# Properties predicted by machine learning for possibly hypothetical materials

| formula | space group | case | theory | remark | transition level above valence band (+1/0) [eV] |
|---|---|---|---|---|---|
| BaNbSbO6 | P-31c | Se_Sb center | ML-r2SCAN with HSE06 band edges | further charges may be stable | 2.75 |
| MgAl2SiP4 | I-42m | Mg on Al's site | ML-hybrid DFT (HSE06) | further charges may be stable | 0.09 |
| ordered Sn0.25Ge0.75O2 | Immm | Sb_Sn center | ML-hybrid DFT (HSE06) | further charges may be stable | 3.32 |
| BaIn2O4 | P21/m | C on O's site | ML-r2SCAN with HSE06 band edges | further charges may be stable | 2.53 |
| InPS4 | I222 | V_S center | ML-r2SCAN+rVV10 with HSE06 band edges | further charges may be stable | 0.57 |
| RaMgBiF | P4/nmm | O on Bi's site | ML-hybrid DFT (HSE06) | further charges may be stable | 1.33 |
| Sc2MgSe4 (scandium magnesium selenide) | Fd-3m | Se_i center | ML-r2SCAN+rVV10 with HSE06 band edges | further charges may be stable | 0.27 |
| YVS4 (yttrium vanadium sulfide) | I41/a | antisite vanadium on the Y sublattice | ML-r2SCAN with HSE06 band edges | further charges may be stable | 0.46 |